Output of a DFT surrogate for real and hypothetical materials (not simulated directly)

Q: What does ML-r2SCAN meta-GGA give for Er3ZrC in Pm-3m?
A: The formation energy is -0.22 eV/atom.